According to ML-r²SCAN+rVV10 shifted to the HSE06 gap, Mn₁₂H₇LaN₂O₇ in Cc has a direct absorption at 589 nm of 0.1 per μm. At the ML-r²SCAN+rVV10 shifted to the HSE06 gap level, N₁₆H₃₀Ge₂ in P-1 shows a direct absorption at 589 nm of 0.0 per μm. According to ML-r²SCAN shifted to the HSE06 gap, Ca₃In₂UN₆ in C2/m has a direct absorption at 589 nm of 0.0 per μm. According to ML-r²SCAN+U shifted to the HSE06 gap, BaCaCoF₇ in P2/c has a direct absorption at 589 nm of 0.0 per μm. At the ML-r²SCAN+rVV10 shifted to the HSE06 gap level, Na2Mo(OH)6 in P-3 shows a direct absorption at 589 nm of 0.0 per μm. At the ML-r²SCAN shifted to the HSE06 gap level, BaMgB₂O₅ in P2₁/c shows a direct absorption at 589 nm of 0.0 per μm. At the ML-r²SCAN shifted to the HSE06 gap level, La₄N₂Se₃ in C2/m shows a direct absorption at 589 nm of 0.0 per μm. According to ML-r²SCAN+rVV10 shifted to the HSE06 gap, Si₁₉H₂₀C₂₆N₄Cl₃O₅ in P-1 has a direct absorption at 589 nm of 0.5 per μm. According to ML-r²SCAN shifted to the HSE06 gap, CuBe(SeO₄)₂ in P2₁/c has a direct absorption at 589 nm of 0.0 per μm. At the ML-r²SCAN shifted to the HSE06 gap level, Na₈As₂Te in R-3m shows a direct absorption at 589 nm of 7.2 per μm. According to ML-r²SCAN shifted to the HSE06 gap+SOC, Rb3AcBi2O6 in C2/m has a direct absorption at 589 nm of 0.0 per μm. According to ML-r²SCAN shifted to the HSE06 gap, Pb₅O₆ in R3c has a direct absorption at 589 nm of 0.2 per μm. According to ML-r²SCAN shifted to the HSE06 gap, KCe(WO₃)(AsO₄) in P2₁ has a direct absorption at 589 nm of 0.0 per μm. According to ML-r²SCAN shifted to the HSE06 gap, BaH(SH) in P4/nmm has a direct absorption at 589 nm of 0.0 per μm. At the ML-r²SCAN shifted to the HSE06 gap level, NaBa4Al2Sc8O18Br3 in P1 shows a direct absorption at 589 nm of 0.0 per μm. At the ML-r²SCAN+rVV10 shifted to the HSE06 gap level, C₁₅H₁₈O₃S₂ in Cc shows a direct absorption at 589 nm of 0.0 per μm. According to ML-r²SCAN shifted to the HSE06 gap, MgCuAg₃Bi₃F₁₂ in P6₃mc has a direct absorption at 589 nm of 0.6 per μm. According to ML-r²SCAN+rVV10 shifted to the HSE06 gap, K₂P₂HF₃ in Imm2 has a direct absorption at 589 nm of 0.0 per μm. At the ML-r²SCAN shifted to the HSE06 gap+SOC level, SrYbH₂Cl₂ in P4mm shows a direct absorption at 589 nm of 0.2 per μm. At the ML-r²SCAN+U+rVV10 shifted to the HSE06 gap level, C₄H₁₄As₂O₁₀Te₂V₂ in P-1 shows a direct absorption at 589 nm of 0.0 per μm. According to ML-r²SCAN shifted to the HSE06 gap, Al₂Si₂PtO₈ in I-42d has a direct absorption at 589 nm of 0.0 per μm. According to ML-r²SCAN+U shifted to the HSE06 gap, GeCoO3 in Pnma has a direct absorption at 589 nm of 0.0 per μm. At the ML-r²SCAN+U shifted to the HSE06 gap level, PdTi5(PTe4)6 in P1 shows a direct absorption at 589 nm of 28.7 per μm. According to ML-r²SCAN+U shifted to the HSE06 gap, AuCrMo2O8 in P-3m1 has a direct absorption at 589 nm of 0.0 per μm. According to ML-r²SCAN+rVV10 shifted to the HSE06 gap, Bi2Se2Te in Pnma has a direct absorption at 589 nm of 45.8 per μm. At the ML-r²SCAN+rVV10 shifted to the HSE06 gap level, S₁₂H₂₁NO₂ in P-1 shows a direct absorption at 589 nm of 0.0 per μm. At the ML-r²SCAN+U+rVV10 shifted to the HSE06 gap level, RbSnBiCl6 in P312 shows a direct absorption at 589 nm of 0.0 per μm. According to ML-r²SCAN+U shifted to the HSE06 gap, MoMnLaO₆ in P-31c has a direct absorption at 589 nm of 0.1 per μm. At the ML-r²SCAN+rVV10 shifted to the HSE06 gap level, Fr2SbI5 in I4mm shows a direct absorption at 589 nm of 0.0 per μm. At the ML-r²SCAN shifted to the HSE06 gap level, LiCdP in P6₃/mmc shows a direct absorption at 589 nm of 6.2 per μm. At the ML-r²SCAN+rVV10 shifted to the HSE06 gap level, Ga₁₀H₁₈O₅ in C2 shows a direct absorption at 589 nm of 0.0 per μm. According to ML-r²SCAN+rVV10 shifted to the HSE06 gap, HC₄NClOF₃ in P-1 has a direct absorption at 589 nm of 0.0 per μm.